Values estimated by a neural network

[ML-r²SCAN+rVV10 shifted to the HSE06 gap] Bi2Te2Se (R3m, no. 160): long-wavelength limit of the optical refractive index n_∞ = 4.79
[ML-r²SCAN shifted to the HSE06 gap] U(SeO3)2 (P2_1/c, no. 14): long-wavelength limit of the optical refractive index n_∞ = 1.94
[ML-r²SCAN+rVV10 shifted to the HSE06 gap] TlBaPSe4 (P2_1/m, no. 11): long-wavelength limit of the optical refractive index n_∞ = 2.52
[ML-r²SCAN+rVV10 shifted to the HSE06 gap] Be11H20NpClN2 (C2/c, no. 15): long-wavelength limit of the optical refractive index n_∞ = 1.77
[ML-r²SCAN+rVV10 shifted to the HSE06 gap] UO2Cl2 (R-3m, no. 166): long-wavelength limit of the optical refractive index n_∞ = 1.96
[ML-r²SCAN+U shifted to the HSE06 gap] Sb2MgMnO6 (P2_1/c, no. 14): long-wavelength limit of the optical refractive index n_∞ = 2.10
[ML-r²SCAN+rVV10 shifted to the HSE06 gap] NiRuBr6 (P-31m, no. 162): long-wavelength limit of the optical refractive index n_∞ = 2.51
[ML-r²SCAN shifted to the HSE06 gap+SOC] Ac2NHPo (I-4m2, no. 119): long-wavelength limit of the optical refractive index n_∞ = 2.86
[ML-r²SCAN shifted to the HSE06 gap] LiYO2 (C2/c, no. 15): long-wavelength limit of the optical refractive index n_∞ = 1.82
[ML-r²SCAN+rVV10 shifted to the HSE06 gap] Fr2Cs4Rb3Ta3Te12 (I-42m): long-wavelength limit of the optical refractive index n_∞ = 2.24
[ML-r²SCAN shifted to the HSE06 gap] Ca2Cu2PoO6 (C2/m, no. 12): long-wavelength limit of the optical refractive index n_∞ = 2.17
[ML-r²SCAN shifted to the HSE06 gap] BaPuSe3 (P63mc): long-wavelength limit of the optical refractive index n_∞ = 3.02